Estimates for ideal, clean interfaces

formula  method  remark  W_sep [J/m^2]
tetragonal Mo2B(101)/cubic LuRh2(111) stack  ML-r2SCAN+rVV10  -  4.63
monoclinic As2Se3(010)/zinc-blende AlSb(110) stack  ML-r2SCAN+rVV10  -  0.47
tetragonal SnO2(100)/cubic KCl(100) stack  ML-r2SCAN+rVV10  -  0.31
pyrochlore Bi2Ru2O7(111)/rhombohedral Bi2Se3(0001) stack  ML-r2SCAN+rVV10  this method failed a lab check: work of separation  0.55
cubic RuAl(110)/hexagonal AlB2(10-12) stack  ML-r2SCAN+rVV10  -  3.88
cubic SnF3(111)/tetragonal CsAgO(100) stack  ML-r2SCAN+rVV10  -  1.1
Au(001) on NbSi2(11−21) (C40 structure)  ML-r2SCAN+rVV10  this method has passed no lab check, and failed one on pairs that react  2.72
Cc Ga2Se3(010) on P42/mnm MgF2(100)  ML-r2SCAN+rVV10  -  0.23
I4/mmm Mn3Ga(001) on P4/nmm SnO(001)  ML-r2SCAN+rVV10  this method failed a lab check: work of separation  1.31
B20 PdGa(110)/fcc Ag(111) stack  ML-r2SCAN+rVV10  -  2.13
hexagonal Hf5Al3N(0001)/cubic GaAs(111)B stack  ML-r2SCAN+rVV10  this method failed a lab check: work of separation  2.66
cubic ZrIr3(111)/hexagonal Pd2Si(11-21) stack  ML-r2SCAN+rVV10  -  4.15
D022 NbGa3(001)/wurtz-stannite Cu2HgSiS4(010) stack  ML-r2SCAN+rVV10  this method failed a lab check: work of separation  1.23
perovskite KMgH3(110)/cubic ZrOS(110) stack  ML-r2SCAN+rVV10  -  1.27
cubic SrPd2(100)/rhombohedral Bi(0001) stack  ML-r2SCAN+rVV10  -  1.4
cubic YP(100)/orthorhombic Sr3P4(100) stack  ML-r2SCAN+rVV10  this method failed a lab check: work of separation  1.16
monoclinic ZrTe3(001)/hexagonal AuSn(10-10) stack  ML-r2SCAN+rVV10  -  0.57
L12 HfIr3(111)/orthorhombic LaRh(010) stack  ML-r2SCAN+rVV10  -  3
orthorhombic SrRuO3(100)/cubic HfRu(110) stack  ML-r2SCAN+rVV10  -  3.48
trigonal Ti3O(10-10)/cubic HfB12(111) stack  ML-r2SCAN+rVV10  -  5.52
Fddd TiSi2(111) on P21/c Ba2TiO4(001)  ML-r2SCAN+rVV10  this method failed a lab check: work of separation  1.04
I4/mmm TaNi2(112) on C2/m TiO(20-1)  ML-r2SCAN+rVV10  -  3.21
hexagonal ScTe(10-10)/hexagonal CaAgP(10-10) stack  ML-r2SCAN+rVV10  this method failed a lab check: work of separation  1.29
perovskite LaLuO3(100)/rhombohedral NaHoS2(10-14) stack  ML-r2SCAN+rVV10  -  1.05